Machine-learning estimates, not calculations

I-42d MgGeP2(001) on R-3m CuInO2(11-20) by ML-predicted r2SCAN+rVV10 → work of separation (WoS) 1.36 J m-2
rhombohedral InSe (0001) with a LaMg3 (110) overlayer by ML-predicted r2SCAN+rVV10 (remark: this method failed a lab check: work of separation) → work of separation (WoS) 0.99 J m-2
Na (100) with a Cr2AlC (10-10) overlayer by ML-predicted r2SCAN+rVV10 → work of separation (WoS) 1.04 J m-2
R-3m Ba3V2O8(01-12) on Pnma SrCO3(001) by ML-predicted r2SCAN+rVV10 → work of separation (WoS) 0.85 J m-2